ML estimates.

| compound | functional | remark | formation energy per atom [eV/atom] |
|---|---|---|---|
| Ga0.8Si0.2 glass | ML-r2SCAN+rVV10 | a learned potential made the glass | 0.15 |
| amorphous Si64B17Al11Mg8 oxide | ML-r2SCAN+rVV10 | a learned potential made the glass | -2.91 |
| Sr0.74Zr0.26O1.15N0.07 glass | ML-r2SCAN+rVV10 | a learned potential made the glass | -3.13 |
| amorphous C50Al23H13N14 at 2.018 g/cm³ | ML-r2SCAN+rVV10 | a learned potential made the glass | -0.12 |